Approximate values from a learned model for real and hypothetical materials (not calculations).

Task: estimate the ML-r2SCAN+rVV10 shifted to the HSE06 gap result for Br3 Cl1 Pb1 Rb2 (Immm).
Answer: long-wavelength birefringence 0.12

Q: What does ML-r2SCAN give for Au1 Ca1 Ge1 Zn2 (I4mm)?
A: The reflectance (λ = 550 nm) is 52 %.

Q: What does ML-r2SCAN give for Pa2AsS (R-3m)?
A: The average sound speed v_avg is 2.7 km/s.

Task: estimate the ML-r2SCAN+rVV10 result for Hf1 Se4 Sn1 (Cmc21).
Answer: conduction-band density-of-states effective mass 1.0 m_e

Task: estimate the ML-r2SCAN+U result for Cl6 Co1 Cu4 F1 (F-43m).
Answer: imaginary part of the interband dielectric function at 0.75 eV 1.7

Q: What does ML-r2SCAN+U and HSE06 give for Mo1 Ni2 O6 Zn1 (R3)?
A: The elastic constant C13 is 88 GPa.

Q: What does ML-r2SCAN give for C2 Nb4 Si1 Zn1 (P-6m2)?
A: The imaginary part of the interband dielectric function at 0.75 eV is 46.

Q: What does ML-r2SCAN+rVV10 give for In1 Sb1 Se4 (C2/m)?
A: The phonon cutoff frequency is 235 cm^-1.

Q: What does ML-r2SCAN give for TaTi3Ge (P4/mbm)?
A: The net magnetic moment μ is 0.00 μB per atom.

Task: estimate the ML-r2SCAN result for Ga2 N4 Ra5 (Cmce).
Answer: largest phonon band gap 100 cm^-1

Q: What does ML-r2SCAN+U shifted to the HSE06 gap give for Cr2 Na2 O9 V1 (I4cm)?
A: The index of refraction at 589 nm is 2.1.

Task: estimate the ML-r2SCAN result for Sc2 Sn3 Zn3 (Pmmm).
Answer: imaginary part of the interband dielectric function at 1 eV 35

Q: What does ML-r2SCAN give for Al16Zn4Po7S21 (Imm2)?
A: The predicted energy gap including spin-orbit interaction is 1.6 eV.

Q: What does ML-r2SCAN give for Cu3 La5 (P63/mcm)?
A: The maximum plasma energy ħω_p is 2.6 eV.

Q: What does ML-r2SCAN give for the (1 1 0) P1 S1 surface (I4/mmm)?
A: The average surface stress (fxx + fyy)/2 (positive in tension) is 0.0 N/m.

Q: What does ML-r2SCAN+rVV10 give for ZnAl2Te2Se2 (P1) (at 300 K)?
A: The off-diagonal contribution to lattice thermal conductivity in percent is 0.